Machine-learning estimates, not calculations

Pt$_{2}$Si (101) (I4/mmm) on CsICl$_{2}$ (10-11) (R-3m); surrogate r2SCAN+rVV10 (remark: this method failed a lab check: work of separation); work of separation: 1.16 J/m²
LaPb$_{3}$ (111) (Pm-3m) on CaF$_{2}$ (111) (Fm-3m); surrogate r2SCAN+rVV10 (remark: this method failed a lab check: work of separation); work of separation: 0.44 J/m²
AlSb (111)B (F-43m) on CsO (010) (Immm); surrogate r2SCAN+rVV10; work of separation: 1.02 J/m²
P-3m1 Ta2C(0001) on P4/nmm CuMnAs(001); surrogate r2SCAN+rVV10; work of separation: 4.54 J/m²
MgAg (111) (Pm-3m) on TiSb$_{2}$ (112) (I4/mcm); surrogate r2SCAN+rVV10; work of separation: 1.54 J/m²
Fd-3m LaNi2(111) on C2/c Ta6S(001); surrogate r2SCAN+rVV10; work of separation: 3.57 J/m²
P6/mmm YCu5(10-10) on I4/mcm Ni2B(101); surrogate r2SCAN+rVV10; work of separation: 3.69 J/m²
YNi$_{2}$ (111) (Fd-3m) on MoSe$_{2}$ (0001) (P6$_{3}$/mmc); surrogate r2SCAN+rVV10 (remark: this method failed a lab check: work of separation); work of separation: 1.64 J/m²
CoAl (110)–Sr-ended SrVO$_{3}$ (001) (cubic perovskite type) interface; surrogate r2SCAN+rVV10 (remark: this method has passed no lab check, and failed one on pairs that react); work of separation: 1.09 J/m²
HfIr$_{3}$ (111) (Pm-3m) on RhF$_{3}$ (01-12) (R-3c); surrogate r2SCAN+rVV10 (remark: this method failed a lab check: work of separation); work of separation: 2.25 J/m²
HfC (100) (Fm-3m) on NiSi$_{2}$ (111) (Fm-3m); surrogate r2SCAN+rVV10; work of separation: 2.45 J/m²
Pa (110) (I4/mmm) on AgAlS$_{2}$ (101) (I-42d); surrogate r2SCAN+rVV10 (remark: this method failed a lab check: work of separation); work of separation: 2.31 J/m²